ML-HSE06 gives HgNiO$_{4}$Si (#62) a predicted energy gap of 2.81 eV.
ML-HSE06 gives AlGe$_{4}$InS$_{7}$ (#4) a predicted energy gap of 2.11 eV.
ML-HSE06 gives InP$_{2}$RbSi$_{7}$ (#14) a predicted energy gap of 1.05 eV.
ML-HSE06 predicts that HfLa$_{2}$Rb$_{3}$S$_{6}$ (#12) has a predicted energy gap of 0.00 eV.
ML-HSE06 gives HgIn$_{2}$P$_{4}$Sn (#111) a predicted energy gap of 0.70 eV.
ML-HSE06 gives CuRh$_{2}$S$_{4}$ (#227) a predicted energy gap of 0.00 eV.
ML-HSE06 gives In$_{4}$Pt$_{6}$Ta$_{3}$Te$_{9}$ (#156) a predicted energy gap of 0.00 eV.
ML-HSE06 gives H$_{2}$O$_{6}$SSc$_{4}$ (#166) a predicted energy gap of 3.25 eV.